BaPd2GaAl in P4/nmm, (102) surface
functional: ML-r²SCAN
tensile surface stress averaged over directions: 0.61 N/m

Zr3YN4 in P63mc, (10-11) surface plane
functional: ML-r²SCAN
tensile surface stress averaged over directions: 1.29 N/m

Cd3Sr6As2NO3 in Pmmm, (0 0 1) surface plane
functional: ML-r²SCAN
tensile surface stress averaged over directions: 0.77 N/m

Cr6MnCaAs2P3 in I4/mmm, (1 1 2) surface plane
functional: ML-r²SCAN
tensile surface stress averaged over directions: 0.54 N/m

WAu2U in Fm-3m, (1 1 1) surface plane
functional: ML-r²SCAN
tensile surface stress averaged over directions: 1.38 N/m

K3CrV2O8 in P21/m, (10-1) surface
functional: ML-r²SCAN
tensile surface stress averaged over directions: 0.40 N/m

Mn6DyB6 in P6/mmm, (30-31) surface plane
functional: ML-r²SCAN
tensile surface stress averaged over directions: 0.89 N/m

Ca2Dy2B4O11 in P-1, (1 0 2) surface plane
functional: ML-r²SCAN
tensile surface stress averaged over directions: 0.97 N/m

gadolinium fluoride in Pnma, (0 1 0) surface plane
functional: ML-r²SCAN
tensile surface stress averaged over directions: 1.18 N/m

MgLa3As in Pm-3m, (111) surface
functional: ML-r²SCAN
tensile surface stress averaged over directions: 0.49 N/m

Ca2V2O7 in Cmc21, (010) surface
functional: ML-r²SCAN
tensile surface stress averaged over directions: 0.28 N/m

Sr6MgSnB6O18 in R-3, (11-20) surface plane
functional: ML-r²SCAN
tensile surface stress averaged over directions: 0.56 N/m

Fe2Cu2Ca3O5S2 in I4/mmm, (1 0 1) surface plane
functional: ML-r²SCAN
tensile surface stress averaged over directions: 1.08 N/m

Ti3Hf2Ge3 in P63/mcm, (11-22) surface plane
functional: ML-r²SCAN
tensile surface stress averaged over directions: 2.13 N/m

GaPd5As in P4/mmm, (1 1 2) surface plane
functional: ML-r²SCAN
tensile surface stress averaged over directions: 1.51 N/m

Be3P2S8 in P-4n2, (1 0 0) surface plane
functional: ML-r²SCAN
tensile surface stress averaged over directions: 0.16 N/m